IrLa2Sr in R3m, No. 160 was studied in ML-r2SCAN, where its ε″ (interband, 0.75 eV) equals 40.5.
Au9Ir2Pt4Y3 in P-1, No. 2 was studied in ML-r2SCAN, where its ε″ (interband, 0.75 eV) equals 49.3.
Ba2CaAg2 in P4/mbm was studied in ML-r2SCAN, where its ε″ (interband, 0.75 eV) equals 46.7.
Y6Bi2Sb3Pd10S5 in P3m1 was studied in ML-r²SCAN+rVV10, where its ε″ (interband, 0.75 eV) equals 23.0.
La6PRh3 in P2_1/m, No. 11 was studied in ML-r2SCAN, where its ε″ (interband, 0.75 eV) equals 42.0.
Within ML-r2SCAN, Ca2AgGa in P4/mmm is found to have an ε″ (interband, 0.75 eV) of 34.9.
CaCsPRb3 in P4/nmm, No. 129 was studied in ML-r2SCAN, where its ε″ (interband, 0.75 eV) equals 6.5.
TiTe2 (titanium ditelluride) in P-3m1, No. 164 was studied in ML-r2SCAN, where its ε″ (interband, 0.75 eV) equals 22.4.
CaLaNi10 in Pmmm, No. 47 was studied in ML-r2SCAN, where its ε″ (interband, 0.75 eV) equals 52.
AgGa4Pt3Y2 in P-4m2, No. 115 was studied in ML-r2SCAN, where its ε″ (interband, 0.75 eV) equals 56.
Within ML-r2SCAN, InMnPt2 in Fm-3m, No. 225 is found to have an ε″ (interband, 0.75 eV) of 20.4.
InMgPdPt in Pmmm, No. 47 was studied in ML-r2SCAN, where its ε″ (interband, 0.75 eV) equals 25.3.